Surrogate-model predictions

TaIr₃(100) [Pm-3m] grown on CsF(100) [Fm-3m]; ML-estimated r2SCAN+rVV10 (remark: this method failed a lab check: work of separation); ideal work of separation 0.68 J m-2
P63/mmc Ta2GaC(0001) on Pm-3m ZrRu(110); ML-estimated r2SCAN+rVV10; ideal work of separation 5.06 J m-2
Pd₄S(110) [P-42₁c] grown on Ni₂Si(100) [Pnma]; ML-estimated r2SCAN+rVV10; ideal work of separation 4.22 J m-2
Co₂AlSi₂(11-20) [P-3m1] grown on Ag₂BaSnS₄(001) [I222]; ML-estimated r2SCAN+rVV10 (remark: this method failed a lab check: work of separation); ideal work of separation 1.26 J m-2
Rh₂P(110) [Fm-3m] grown on La₂O₃(110) [Ia-3]; ML-estimated r2SCAN+rVV10 (remark: this method failed a lab check: work of separation); ideal work of separation 1.54 J m-2
NbGe₂(0001) [P6₂22] grown on BAs(110) [F-43m]; ML-estimated r2SCAN+rVV10 (remark: this method failed a lab check: work of separation); ideal work of separation 1.89 J m-2
CaAgAs(10-10) [P-62m] grown on Ar(111) [Fm-3m]; ML-estimated r2SCAN+rVV10; ideal work of separation 0.15 J m-2
NiSb(10-11) [P6₃/mmc] grown on LaCuO₂(01-12) [R-3m]; ML-estimated r2SCAN+rVV10 (remark: this method failed a lab check: work of separation); ideal work of separation 1.44 J m-2
ScNi₂(100) [Fd-3m] grown on RuSi(100) [P2₁3]; ML-estimated r2SCAN+rVV10 (remark: this method failed a lab check: work of separation); ideal work of separation 4.7 J m-2
LiBr(110) [Fm-3m] grown on LaCrO₃(100) [Pnma]; ML-estimated r2SCAN+rVV10; ideal work of separation 1.32 J m-2
Pm-3m YZn(110) on P3121 GeO2(01-11); ML-estimated r2SCAN+rVV10 (remark: this method failed a lab check: work of separation); ideal work of separation 3.46 J m-2
SrHg(100) [Pm-3m] grown on GeO₂(101) [P4₂/mnm]; ML-estimated r2SCAN+rVV10 (remark: this method failed a lab check: work of separation); ideal work of separation 3.32 J m-2